Surrogate-model predictions

ML-r2SCAN meta-GGA run on La32Mg7Ga24Pt (Pmmm) finished: reflectivity (650 nm) = 59.5 %
ML-r2SCAN meta-GGA run on ThRu2RhC (P4/mmm) finished: reflectivity (650 nm) = 48.3 %
ML-r2SCAN meta-GGA run on Zn6InGa12 (R-3m) finished: reflectivity (650 nm) = 85.5 %
ML-r2SCAN meta-GGA run on Zr2TaAs2 (P4/mbm) finished: reflectivity (650 nm) = 53.0 %
ML-r2SCAN meta-GGA run on YRu2SiP (I4mm) finished: reflectivity (650 nm) = 44.0 %
ML-r2SCAN meta-GGA run on Sm2SeF (Cmmm) finished: reflectivity (650 nm) = 53.4 %
ML-r2SCAN meta-GGA run on LaNi3In2 (P63/mmc) finished: reflectivity (650 nm) = 53.0 %
ML-r2SCAN meta-GGA run on ordered Ba1.5Sr1.5TaFePd7 (Cm) finished: reflectivity (650 nm) = 50.4 %